Values estimated by a neural network (not first-principles results).

When a largely disordered BeCa gate electrode on amorphous HfSiO4, with 2 interfacial O atoms per nm² is calculated with ML-r²SCAN (remark: a learned potential made the glass), the ideal work of separation with unrelaxed surfaces is 2.79 J m⁻².